Estimates, from a fitted model

For each compound: ML-estimated atomic volume Ω [Å³]; ML-estimated highest phonon frequency [cm-1]; ML-estimated ΔH_f [eV/atom]; ML-estimated Young's modulus [GPa]; ML-estimated melting point [K]
Os$_{0.2}$Ru$_{0.8}$ (P6$_3$/mmc, hexagonal) 13.7 250 -0.01 525 2600
RuZr$_3$Sr$_4$O$_{12}$ 13.4 800 -3.26 206 2400
CaNaF$_3$ 13.8 420 -3.72 78 1300
Cu$_{0.0085}$Ag$_{0.0015}$Bi$_2$SeS$_2$ 27 250 -0.32 53 990
Hf2Co7 12.9 280 -0.31 196 1700
MnMg$_3$ (I4/mmm, tetragonal) 19.6 280 0.05 75 1000
ScP$_2$H$_{18}$C$_4$Cs$_2$O$_9$ 11.1 3100 -1.04 23.0 560
NaLa$_2$IO$_6$ 14.9 700 -2.47 93 1600
KHf2O4 13.8 710 -3.42 183 2300
TiGeSe 17.1 290 -0.90 180 1700
Ag$_2$As$_8$Br$_2$Se$_3$ 25 270 -0.17 31.6 690
CsPH$_4$C$_2$O$_6$ 12.6 3000 -1.41 20.1 590
Zn$_4$TeO$_7$ 11.2 730 -1.64 141 1600
RbBaPSe$_4$ 32 440 -1.23 23.8 1100
Hg$_2$Zn$_2$H$_2$Se$_2$S$_{11}$ 21 1300 -0.26 35.7 670
KN$_8$ 14.7 2200 0.31 25.0 480